Machine-learning estimates for known or invented materials:

compound, symmetry, method, density [g/cm³]
TePt2S3, #11, ML-r2SCAN+rVV10, 8.08